| Crystal | Symmetry | Functional | Result |
|---|---|---|---|
| PO2 | Cc | ML-r2SCAN+U | mh 2.41 m₀ |
| orthorhombic ZnNi4O5 | #71 | ML-r2SCAN+U | mh 1.45 m₀ |
| cubic CsRbS | #216 | ML-r2SCAN+rVV10 | mh 2.79 m₀ |
| PrAl3TlInP2S11 | P21/c | ML-r2SCAN+rVV10 | mh 3.8 m₀ |
| RbKPuCl6 | P-31c | ML-r2SCAN+rVV10 | mh 19.7 m₀ |
| orthorhombic GeSe | #62 | ML-r2SCAN+rVV10 | mh 0.61 m₀ |
| trigonal ordered Cs1.5Rb0.5MoO4 | #164 | ML-r2SCAN+rVV10 | mh 10.7 m₀ |
| monoclinic NdCoP5O10 | #14 | ML-r2SCAN+U | mh 5.7 m₀ |
| kotoite-type Ni3(BO3)2 | - | ML-r2SCAN+U | mh 3.9 m₀ |
| monoclinic C5H3BrN2S | #14 | ML-r2SCAN+rVV10 | mh 4.8 m₀ |
| orthorhombic InSCl | #62 | ML-r2SCAN+rVV10 | mh 1.88 m₀ |
| monoclinic NiMnSb2O6 | #15 | ML-r2SCAN+U | mh 6.9 m₀ |
| Bi12MnTa3O28 | P1 | ML-r2SCAN | mh 6.0 m₀ |
| C4H2N2NiO5Se | P21 | ML-r2SCAN+rVV10 | mh 6.7 m₀ |
| triclinic Zr(N3)Cl3 | #2 | ML-r2SCAN+rVV10 | mh 6.6 m₀ |
| tetragonal NiSiTeO6 | #102 | ML-r2SCAN+U | mh 4.7 m₀ |
| rhombohedral TlBa3PO6 | #167 | ML-r2SCAN | mh 1.70 m₀ |
| monoclinic Sr2(OH)2IBr | #8 | ML-r2SCAN | mh 1.61 m₀ |
| triclinic Ag2ZrSe3 | #1 | ML-r2SCAN | mh 0.72 m₀ |
| hexagonal Sr2Ca3SnH6 | #194 | ML-r2SCAN | mh 0.56 m₀ |
| triclinic Rb4B9S9 | #2 | ML-r2SCAN+rVV10 | mh 6.8 m₀ |
| trigonal CaBeO2 | #152 | ML-r2SCAN | mh 3.21 m₀ |
| orthorhombic Ba2Sr2Y2Zn6O13 | #42 | ML-r2SCAN | mh 1.83 m₀ |
| triclinic TmCu7Te2P2S8 | #2 | ML-r2SCAN, averaged at 300 K, over all directions | average hole effective mass 1.51 m₀ |
| orthorhombic TlY2CuS4 | #63 | ML-r2SCAN+rVV10 | mh 0.98 m₀ |
| orthorhombic SnW2O5 | #60 | ML-r2SCAN | mh 1.36 m₀ |
| tetragonal CaLa2B6S13 | #122 | ML-r2SCAN+rVV10 | mh 3.22 m₀ |
| K3Na4Sb3Te2Se6 | C2/c | ML-r2SCAN+rVV10 | mh 1.52 m₀ |
| orthorhombic Hg2ZnTe3 | #36 | ML-HSE06 with spin-orbit coupling where it matters, averaged at 300 K, over all directions | avg. mh* at the HSE06 level 0.48 m₀ |
| monoclinic CaLa7Bi7TeO32 | #3 | ML-r2SCAN | mh 5.9 m₀ |
| K2Rb4Zn2O5 | C2/m | ML-r2SCAN | mh 14.4 m₀ |
| monoclinic Cr2FeNiO8 | #4 | ML-r2SCAN+U | mh 8.7 m₀ |